| Crystal | Symmetry | Theory | Result |
|---|---|---|---|
| Mo$_2$GeO$_4$ | Fd-3m | ML-HSE06, on the structure from r2SCAN+U | optical dielectric constant 6.54 |
| Cu$_5$Au$_6$Zn | P2/m | ML-r2SCAN | shear modulus G 30.4 GPa |